Estimated by a model fitted to DFT

Within surrogate r2SCAN+rVV10, VB(111) (CrB type) with a Ca(111) overlayer (remark: this method has passed no lab check, and failed one on pairs that react) is found to have a W_sep of 2.43 J m⁻².